## CaDyGa₂Ni₂Ru (Cm)
ML-DFT-r2SCAN results
remark: 4f levels left out
estimated band gap: 0.0 eV

## Cd(101̄0) on an AlInN₂(100) [wurtzite (11-20)] substrate
ML-r2SCAN+rVV10 with HSE06 band edges results
remark: this method failed a lab check
electron barrier: 0.7 eV

## amorphous Hf0.9Al0.1O1.95 on 3C-SiC
ML-r2SCAN with hybrid band edges results
remark: a learned potential made the glass; this method failed a lab check
electron barrier: 2.5 eV

## KCl(110)/RuGa₂(010) junction
ML-r2SCAN+rVV10 with HSE06 band edges results
valence offset (film less substrate): -4.5 eV

## Ba₃Zr₂O₇ (I4/mmm), O-site P, at the allowed chemical potentials that minimize its formation energy
ML-r2SCAN with HSE06 band edges results
remark: further charges may be stable
formation energy with Fermi level in mid gap: 2.4 eV

## a-Ba–Al–O (30.4 at.% Ba, 15.7 at.% Al and 53.9 at.% O)
ML-r2SCAN with HSE06's shift results
remark: a learned potential made the glass; this method failed a lab check
estimated Tauc gap: 4.4 eV

## BL InTeBr
ML-r2SCAN+rVV10 results
remark: this method failed a lab check
work of separation: 0.20 J/m²

## Ti₃Rh₅ contact to GaAs(110)
ML-DFT-r2SCAN results
interface energy: 0.8 J/m²

## a-Ga₀.₆₂B₀.₃₈OxNy (N/(N+O) = 0.16)
ML-DFT-r2SCAN results
remark: a learned potential made the glass
static dielectric constant: 9

## TiTc(100) on a KAuO₂(010) substrate
ML-r2SCAN+rVV10 with HSE06 band edges results
remark: this method failed a lab check
electron barrier: 0.9 eV

## Ca3Ni7Si2 (R-3m), (0001) surface
ML-RPBE results
adsorption energy of C by RPBE: 1.9 eV

## FeB (Pnma), (301) slab
ML-DFT-r2SCAN results
work function: 4.9 eV